Surrogate-model predictions

GeO2 (P3121), interstitial Ag diffusion, α-quartz, charge +2
functional: surrogate r2SCAN
rate-limiting migration barrier: 0.33 eV

TiO2 (I41/amd), Sb(Ti) diffusing via V(Ti), q = -3, anatase
functional: ML-estimated r2SCAN
long-range migration barrier: 2.48 eV

SiC (P63mc), Cl_Si-V_Si pair in charge state +2, 4H
functional: ML-r2SCAN
rate-limiting migration barrier: 5.68 eV

Si (Fd-3m), mobile interstitial Ta in the +2 charge state, diamond-cubic
functional: surrogate r2SCAN
diffusion barrier: 2.33 eV

YOF (R-3m), interstitially diffusing S [+2], rhombohedral
functional: ML-estimated HSE06
hopping barrier for long-range diffusion: 1.52 eV

MgO, La_Mg bound to a nearest-neighbour Mg vacancy, q = -1, rock-salt
functional: ML-predicted r2SCAN
rate-limiting migration barrier: 2.92 eV

GaN (P63mc), I_i(+3), wurtzite
functional: estimated r2SCAN
migration barrier: 1.5 eV

AlAs (F-43m), +3 state of interstitial W atoms, zinc-blende
functional: estimated r2SCAN
migration barrier: 1.78 eV

ZnTe (F-43m), interstitial Si atom in the 0 charge state, zinc-blende
functional: surrogate HSE06
activation energy for migration: 0.56 eV

zinc-blende GaAs, interstitial Bi atom, q = +3
functional: estimated r2SCAN
migration barrier: 1.53 eV

Ge (Fd-3m), migration of interstitial tantalum, diamond-cubic, charge +3
functional: ML-HSE06
migration barrier: 1.44 eV

BeO (P63mc), P migration by the interstitial mechanism, wurtzite, charge +3
functional: ML-predicted HSE06
migration energy: 2.42 eV

SnO2 (P42/mnm), diffusing Cr interstitials with charge +2, rutile
functional: ML-r2SCAN
migration enthalpy: 0.78 eV

HfZrO4 (Pc), N on interstitial sites in the +1 charge state, ordered ferroelectric
functional: surrogate r2SCAN
migration energy: 1.17 eV

zinc-blende GaP, F in interstitial configuration in the +1 charge state
functional: ML-estimated r2SCAN
migration barrier: 1.51 eV

tetragonal SrTiO3, diffusing Ta interstitials [+2]
functional: ML-r2SCAN
hopping barrier for long-range diffusion: 1.95 eV